Estimated by a model fitted to DFT

P4/nmm AgLaOS(001) on I4mm Pb2ZrTiO6(100) [perovskite (110)] / ML-estimated r²SCAN+rVV10 / work of separation W_sep 1 J m-2
P63/mmc Zr(10-11) on P63/mmc Re(10-11) / ML-estimated r²SCAN+rVV10 / work of separation W_sep 5.1 J m-2
Pm-3m PrHg(100) on P63/mmc Ru(10-10) / ML-estimated r²SCAN+rVV10 / work of separation W_sep 4 J m-2
cubic ZrB12(111)/tetragonal MoSi2(110) / ML-estimated r²SCAN+rVV10 / work of separation W_sep 4 J m-2
B32 LiGa(100)/cubic VN(100) / ML-estimated r²SCAN+rVV10 / work of separation W_sep 1.3 J m-2
tetragonal PbClF(001)/orthorhombic CuSbS2(001) / ML-estimated r²SCAN+rVV10 / work of separation W_sep 0.3 J m-2
R-3 MnTiO3(0001) on Pnma SrCaGe(100) / ML-estimated r²SCAN+rVV10 / work of separation W_sep 1.8 J m-2
Pm-3m HoMg(100) on P63/mmc NiAs(10-10) / ML-estimated r²SCAN+rVV10 / work of separation W_sep 3.5 J m-2
orthorhombic ZnSiN2(010)/orthorhombic CsO(011) / ML-estimated r²SCAN+rVV10 / work of separation W_sep 0.5 J m-2
hexagonal AuSn(0001)/rhombohedral Ga2O3(0001) / ML-estimated r²SCAN+rVV10 (remark: this method failed a lab check: work of separation) / work of separation W_sep 1.1 J m-2
cubic CoGa(110)/cubic KZnF3(100) / ML-estimated r²SCAN+rVV10 (remark: this method failed a lab check: work of separation) / work of separation W_sep 0.9 J m-2
P-3m1 CaMg2N2(0001) on I4/m CsAgO(110) / ML-estimated r²SCAN+rVV10 / work of separation W_sep 0.5 J m-2
Ba(110) in contact with ruthenium diboride-structured OsB2(210) / ML-estimated r²SCAN+rVV10 (remark: this method has passed no lab check, and failed one on pairs that react) / work of separation W_sep 2.1 J m-2
Im-3m K(100) on Pnma Ni2Si(001) / ML-estimated r²SCAN+rVV10 / work of separation W_sep 1.1 J m-2
cubic Co2MnSi(110)/rhombohedral CuAlO2(01-12) / ML-estimated r²SCAN+rVV10 (remark: this method failed a lab check: work of separation) / work of separation W_sep 1.2 J m-2
B1 LaBi(100)/trigonal BaMg2Bi2(10-11) / ML-estimated r²SCAN+rVV10 (remark: this method failed a lab check: work of separation) / work of separation W_sep 0.8 J m-2
hexagonal NbSi2(10-11)/rhombohedral Bi(01-12) / ML-estimated r²SCAN+rVV10 / work of separation W_sep 1.4 J m-2
H-phase Ti2AlN(0001)/cubic Nb3Pt(100) / ML-estimated r²SCAN+rVV10 / work of separation W_sep 5.1 J m-2
rhombohedral Bi(01-12)/cubic LaS(100) / ML-estimated r²SCAN+rVV10 / work of separation W_sep 1.2 J m-2
rhombohedral TlBiS2(0001)/cubic Mg2Sn(111) / ML-estimated r²SCAN+rVV10 / work of separation W_sep 0.3 J m-2
Fm-3m LaMg3(100) on R-3 BaSnF6(10-10) / ML-estimated r²SCAN+rVV10 (remark: this method failed a lab check: work of separation) / work of separation W_sep 2.2 J m-2
Hf(0001) in contact with TaN-terminated ε-Fe2N-structured Ta2N(−12−11) / ML-estimated r²SCAN+rVV10 (remark: this method has passed no lab check, and failed one on pairs that react) / work of separation W_sep 4.5 J m-2
tetragonal Co2B(101)/orthorhombic TiSi(210) / ML-estimated r²SCAN+rVV10 / work of separation W_sep 3.8 J m-2
hexagonal Tc(0001)/cubic NaBr(100) / ML-estimated r²SCAN+rVV10 (remark: this method failed a lab check: work of separation) / work of separation W_sep 0.6 J m-2